{"compound": "monolayer MoTe2 on IrTe2", "method": "ML-r²SCAN+rVV10 with HSE06 band edges", "remark": "this method failed a lab check", "n-type Schottky barrier height [eV]": 0.87}
{"compound": "As (0001)–1L PtS₂ interface", "method": "ML-r²SCAN+rVV10 with HSE06 band edges", "remark": "this method failed a lab check", "n-type Schottky barrier height [eV]": 0.43}
{"compound": "Cu (100)–1L GeS interface", "method": "ML-r²SCAN+rVV10 with HSE06 band edges", "remark": "this method failed a lab check", "n-type Schottky barrier height [eV]": 0.87}
{"compound": "Ir (111)–1L Bi₂Te₃ interface", "method": "ML-r²SCAN+rVV10 with HSE06 band edges", "remark": "this method failed a lab check", "n-type Schottky barrier height [eV]": -0.59}
{"compound": "Al (100)–1L PdSe₂ interface", "method": "ML-r²SCAN+rVV10 with HSE06 band edges", "remark": "this method failed a lab check", "n-type Schottky barrier height [eV]": 1.07}
{"compound": "Mg (101̄0)–1L WSi₂N₄ interface", "method": "ML-r²SCAN+rVV10 with HSE06 band edges", "remark": "this method failed a lab check", "n-type Schottky barrier height [eV]": 0.44}
{"compound": "Rh (100)–1L ZrS₃ interface", "method": "ML-r²SCAN+rVV10 with HSE06 band edges", "remark": "this method failed a lab check", "n-type Schottky barrier height [eV]": 0.31}
{"compound": "ZrN (100)–1L InSe interface", "method": "ML-r²SCAN+rVV10 with HSE06 band edges", "remark": "this method failed a lab check", "n-type Schottky barrier height [eV]": 0.26}
{"compound": "monolayer GaS on Rh(111)", "method": "ML-r²SCAN+rVV10 with HSE06 band edges", "remark": "this method failed a lab check", "n-type Schottky barrier height [eV]": 1.00}
{"compound": "monolayer WSSe (S side down) on AuAl2(111)", "method": "ML-r²SCAN+rVV10 with HSE06 band edges", "remark": "this method failed a lab check", "n-type Schottky barrier height [eV]": 0.45}
{"compound": "monolayer MoTe2 on NiSi2(110)", "method": "ML-r²SCAN+rVV10 with HSE06 band edges", "remark": "this method failed a lab check", "n-type Schottky barrier height [eV]": 0.81}
{"compound": "monolayer TiS3 on TiN(110)", "method": "ML-r²SCAN+rVV10 with HSE06 band edges", "remark": "this method failed a lab check", "n-type Schottky barrier height [eV]": 0.16}